Output of a DFT surrogate (not calculations).

With ML-r2SCAN+rVV10 with HSE06 band edges, we obtain for NdS(100) on a Nb2O5(100) substrate (remark: this method failed a lab check; 4f levels left out) a ΦBn of 0.23 eV.
Calculations on AlB2(10-11) on a SrMoO4(001) substrate with ML-r2SCAN+rVV10 with HSE06 band edges (remark: this method failed a lab check) yield a ΦBn of 0.55 eV.
Calculations on Ag3Sn(001) on a BaS3(100) substrate with ML-r2SCAN+rVV10 with HSE06 band edges (remark: this method failed a lab check) yield a ΦBn of 0.93 eV.
With ML-r2SCAN+rVV10 with HSE06 band edges, we obtain for Ni(100) on a trigonal Sb(10-10) substrate (remark: this method failed a lab check) a ΦBn of 0.42 eV.
With ML-r2SCAN+rVV10 with HSE06 band edges, we obtain for P63/mmc NiAs(10-10) on Pm-3m BaZrO3(100) (remark: this method failed a lab check) a ΦBn of 1.98 eV.
With ML-r2SCAN+rVV10 with HSE06 band edges, we obtain for Fm-3m Au(111) on P42/mnm SnO2(100) (remark: this method failed a lab check) a ΦBn of -0.22 eV.
Calculations on P42/mnm TaO2(100) on R-3m YOF(0001) with ML-r2SCAN+rVV10 with HSE06 band edges (remark: this method failed a lab check) yield a ΦBn of 2.11 eV.
With ML-r2SCAN+rVV10 with HSE06 band edges, we obtain for Fd-3m YPt2(110) on C2/m MgMoO4(110) (remark: this method failed a lab check) a ΦBn of 0.81 eV.
With ML-r2SCAN+rVV10 with HSE06 band edges, we obtain for Sc3InN(110) on a SrMoO4(001) substrate, coincidence cell 2 (remark: this method failed a lab check) a ΦBn of 0.48 eV.
Calculations on ThN(100) on a SrAl4O7(100) substrate with ML-r2SCAN+rVV10 with HSE06 band edges (remark: this method failed a lab check) yield a ΦBn of 0.50 eV.
With ML-r2SCAN+rVV10 with HSE06 band edges, we obtain for Cr3C2(001) on a hexagonal MoS2(0001) substrate (remark: this method failed a lab check) a ΦBn of 0.62 eV.
Calculations on BaPd(010) on a CaO2(001) substrate with ML-r2SCAN+rVV10 with HSE06 band edges (remark: this method failed a lab check) yield a ΦBn of 1.50 eV.
With ML-r2SCAN+rVV10 with HSE06 band edges, we obtain for RhSi(100) on a WO3(001) substrate (remark: this method failed a lab check) a ΦBn of -0.62 eV.
Calculations on Nb3B4(001) on an InP(110) substrate with ML-r2SCAN+rVV10 with HSE06 band edges (remark: this method failed a lab check) yield a ΦBn of 0.55 eV.
With ML-r2SCAN+rVV10 with HSE06 band edges, we obtain for ScSe(100) on a Cu2S(101) substrate (remark: this method failed a lab check) a ΦBn of 0.25 eV.
Calculations on CuAl(10-1) on a La2SiO5(010) substrate, coincidence cell 2 with ML-r2SCAN+rVV10 with HSE06 band edges (remark: this method failed a lab check) yield a ΦBn of 1.87 eV.